formula & symmetry & method & remark & result \\
\hline
LuYCo2C2 & Pmmm & ML-DFT-r2SCAN & - & compression modulus 137 GPa \\
Ta₂N(101̄0) [P3̄1m] contact to CaO(100) [Fm3̄m] & - & ML-r2SCAN+rVV10 with HSE06 band edges & this method failed a lab check & electron barrier height 1.18 eV \\